Estimated by a model fitted to DFT

film of Ti(10-11) on SrNbO3(010) / ML-predicted r2SCAN+rVV10 / ideal work of separation 3.35 J/m2
Ag(001)/Pd2Si(0001) (Fe2P type) stack / ML-predicted r2SCAN+rVV10 (remark: this method has passed no lab check, and failed one on pairs that react) / ideal work of separation 2.32 J/m2
film of Ti3AlN(110) on BaZnO2(01-12) / ML-predicted r2SCAN+rVV10 (remark: this method failed a lab check: work of separation) / ideal work of separation 2.82 J/m2
film of Cd(10-10) on Tc(0001) / ML-predicted r2SCAN+rVV10 / ideal work of separation 2.63 J/m2
film of Cr3C2(001) on YB2(10-10) / ML-predicted r2SCAN+rVV10 / ideal work of separation 5.64 J/m2
P6422 TaSi2(0001) on Pnnm FeP2(101) / ML-predicted r2SCAN+rVV10 (remark: this method failed a lab check: work of separation) / ideal work of separation 3.36 J/m2
film of Pd2Si(0001) on Ca3GeO(110) / ML-predicted r2SCAN+rVV10 (remark: this method failed a lab check: work of separation) / ideal work of separation 2.2 J/m2
film of AlGaAs2(100) [zincblende (110)] on UO3(110) / ML-predicted r2SCAN+rVV10 / ideal work of separation 1.44 J/m2
Pm-3m NiAl(110) on Cmc21 BaZnF4(010) / ML-predicted r2SCAN+rVV10 (remark: this method failed a lab check: work of separation) / ideal work of separation 0.72 J/m2
film of SrGa4(103) on VTc(100) / ML-predicted r2SCAN+rVV10 / ideal work of separation 3.49 J/m2
film of V3Si(110) on InP(110) / ML-predicted r2SCAN+rVV10 (remark: this method failed a lab check: work of separation) / ideal work of separation 3.41 J/m2
film of WN(10-10) on PtF4(100) / ML-predicted r2SCAN+rVV10 (remark: this method failed a lab check: work of separation) / ideal work of separation 1.29 J/m2
film of Cs2PtCl6(100) on trigonal SiO2(01-11) / ML-predicted r2SCAN+rVV10 / ideal work of separation 0.18 J/m2
film of FeSe2(010) on KMgH3(110) / ML-predicted r2SCAN+rVV10 / ideal work of separation 0.92 J/m2
film of YGe3(021) on CaSnF6(11-20) / ML-predicted r2SCAN+rVV10 (remark: this method failed a lab check: work of separation) / ideal work of separation 0.75 J/m2
film of SrHg(110) on Nd2O2S(0001) / ML-predicted r2SCAN+rVV10 (remark: this method failed a lab check: work of separation) / ideal work of separation 0.79 J/m2
Pm-3m FeNi3(100) on I4/mmm Y2BiO2(101) / ML-predicted r2SCAN+rVV10 / ideal work of separation 1.78 J/m2
film of LiZn(110) on ZrS(001) / ML-predicted r2SCAN+rVV10 / ideal work of separation 0.92 J/m2
P6/mmm TaB2(0001) on R-3m B6O(0001) / ML-predicted r2SCAN+rVV10 (remark: this method failed a lab check: work of separation) / ideal work of separation 4.55 J/m2
film of TiAl(101) on K2PdCl4(001) / ML-predicted r2SCAN+rVV10 (remark: this method failed a lab check: work of separation) / ideal work of separation 1.66 J/m2
Fm-3m La(100) on Cmcm ScGe2(010) / ML-predicted r2SCAN+rVV10 / ideal work of separation 2.98 J/m2
C2/c BiO2(11-1) on P2/c MgWO4(010) / ML-predicted r2SCAN+rVV10 / ideal work of separation 0.54 J/m2
film of SrRuO3(010) on NiAl(110) / ML-predicted r2SCAN+rVV10 / ideal work of separation 2.7 J/m2
film of TaN(10-10) (P-62m) on Sr2B2O5(100) / ML-predicted r2SCAN+rVV10 (remark: this method failed a lab check: work of separation) / ideal work of separation 1.82 J/m2